Surrogate-model predictions

Within ML-predicted HSE06, the fluorine interstitial neighboring lanthanum on the tungsten site in 2H-WSe2 (#194) (remark: shallow levels aren't counted) is found to have a triple acceptor level (2-/3-) above E_v of 1.42 eV. Within ML-estimated HSE06, strontium on the lanthanum site neighboring niobium on the lanthanum site in rhombohedral LaAlO3 (remark: shallow levels aren't counted) is found to have a double acceptor level (-/2-) above E_v of 5.12 eV. Within estimated HSE06, the hydrogen interstitial neighboring tellurium on the oxygen site in rutile GeO2 (remark: shallow levels aren't counted) is found to have a transition level (3+/+) above E_v of 0.92 eV. Within surrogate HSE06, the copper interstitial neighboring a silicon antisite on the carbon site in 4H-SiC (remark: shallow levels aren't counted) is found to have a donor level (+/0) above E_v of 2.65 eV. The potassium interstitial neighboring silicon on the zirconium site in m-ZrO2 was studied in ML-predicted HSE06 (remark: shallow levels aren't counted), where its donor level (+/0) above E_v equals 4.6 eV. Mo on Y's site next to interstitial Fe in cubic Y2O3 (Ia-3) was studied in ML-estimated HSE06 (remark: shallow levels aren't counted), where its transition level (5+/4+) above E_v equals 1.2 eV. Within ML-estimated HSE06, antimony at a substitutional site neighboring oxygen at a substitutional site in diamond cubic Si (remark: shallow levels aren't counted) is found to have a donor level (+/0) above E_v of 0.77 eV. Within ML-predicted HSE06, the nitrogen interstitial neighboring tellurium on the arsenic site in CuAu-I ordered InGaAs2 (long-range-ordered alloy) (remark: shallow levels aren't counted) is found to have a donor level (+/0) above E_v of 0.03 eV. Within ML-HSE06, Mo on In's site next to P on In's site in bixbyite In2O3 (Ia-3) (remark: shallow levels aren't counted) is found to have a transition level (4+/3+) above E_v of 1.74 eV. Within ML-HSE06, tantalum on the zirconium site neighboring magnesium on the hafnium site in HfZrO4 (#7) (long-range-ordered alloy) (remark: shallow levels aren't counted) is found to have a triple acceptor level (2-/3-) above E_v of 5.4 eV. Within estimated HSE06, C on O's site next to a vacancy of La in hexagonal La2O3 (P-3m1) (remark: shallow levels aren't counted) is found to have a transition level (4-/5-) above E_v of 4.34 eV. Strontium on the zinc site neighboring tin on the zinc site in wurtzite ZnO was studied in estimated HSE06 (remark: shallow levels aren't counted), where its double donor level (2+/+) above E_v equals 2.4 eV. The vanadium interstitial neighboring magnesium on the hafnium site in monoclinic HfO2 (#14) was studied in estimated HSE06 (remark: shallow levels aren't counted), where its transition level (3+/+) above E_v equals 0.48 eV. Within surrogate HSE06, Lu on W's site next to interstitial vanadium (V, which isn't a vacancy) in 2H-WS2 (P63/mmc) (remark: shallow levels aren't counted) is found to have a donor level (+/0) above E_v of 1.05 eV. Within surrogate HSE06, oxygen on the antimony site neighboring nitrogen on the antimony site in zinc-blende GaSb (#216) (remark: shallow levels aren't counted) is found to have a donor level (+/0) above E_v of 0.34 eV. Within ML-HSE06, the beryllium interstitial neighboring calcium on the magnesium site in periclase (MgO) (remark: shallow levels aren't counted) is found to have a transition level (2+/0) above E_v of 5.27 eV. A native boron interstitial neighboring calcium on the boron site in c-BN was studied in ML-HSE06 (remark: shallow levels aren't counted), where its double donor level (2+/+) above E_v equals 0.33 eV. Tantalum on the titanium site neighboring scandium on the titanium site in rutile TiO2 was studied in ML-estimated HSE06 (remark: shallow levels aren't counted), where its acceptor level (0/-) above E_v equals 3.17 eV. Within ML-estimated HSE06, the fluorine interstitial neighboring copper on the silicon site in zircon-type ZrSiO4 (remark: shallow levels aren't counted) is found to have a donor level (+/0) above E_v of 0.55 eV. F on P's site next to Si on In's site in zinc-blende InP (F-43m) was studied in ML-HSE06 (remark: shallow levels aren't counted), where its transition level (3+/+) above E_v equals 0.56 eV. Within ML-HSE06, niobium on the tin site neighboring iodine on the oxygen site in rutile SnO2 (remark: shallow levels aren't counted) is found to have a transition level (4+/2+) above E_v of 0.2 eV. Cu on Hf's site next to interstitial N in HfSiO4 (I41/amd) was studied in ML-predicted HSE06 (remark: shallow levels aren't counted), where its double donor level (2+/+) above E_v equals 1.2 eV. Within surrogate HSE06, the potassium interstitial neighboring hafnium on the scandium site in cubic Sc2O3 (remark: shallow levels aren't counted) is found to have a transition level (2+/0) above E_v of 4.88 eV. Within surrogate HSE06, the sodium interstitial neighboring ruthenium on the germanium site in zinc-blende SiGe (long-range-ordered alloy) (remark: shallow levels aren't counted) is found to have a donor level (+/0) above E_v of 0.75 eV. Within surrogate HSE06, rhenium on the indium site neighboring rhenium on the gallium site in InGaZnO4 (#10) (long-range-ordered alloy) (remark: shallow levels aren't counted) is found to have a double donor level (2+/+) above E_v of 2.52 eV. Within ML-HSE06, Ti on Ga's site next to interstitial Fe in zinc-blende GaP (F-43m) (remark: shallow levels aren't counted) is found to have a donor level (+/0) above E_v of 1.23 eV. A nitrogen antisite on the aluminum site neighboring gallium on the aluminum site in wurtzite AlN (#186) was studied in ML-predicted HSE06 (remark: shallow levels aren't counted), where its transition level (3-/4-) above E_v equals 5.37 eV. Within ML-predicted HSE06, yttrium on the gallium site neighboring silver on the gallium site in wurtzite GaN (#186) (remark: shallow levels aren't counted) is found to have an acceptor level (0/-) above E_v of 0.92 eV. Within ML-predicted HSE06, the hydrogen interstitial neighboring the beryllium interstitial in beta-Si3N4 (#176) (remark: shallow levels aren't counted) is found to have a transition level (3+/+) above E_v of 1.17 eV. Within ML-HSE06, the beryllium interstitial neighboring an oxygen vacancy in monoclinic Ga2O3 (remark: shallow levels aren't counted) is found to have a transition level (4+/2+) above E_v of 2.05 eV. Within surrogate HSE06, sodium on the silicon site neighboring germanium on the silicon site in quartz (SiO2) (#154) (remark: shallow levels aren't counted) is found to have a donor level (+/0) above E_v of 1.46 eV. Ag on Be's site next to a vacancy of Be in wurtzite BeO (P63mc) was studied in ML-HSE06 (remark: shallow levels aren't counted), where its double donor level (2+/+) above E_v equals 0.28 eV.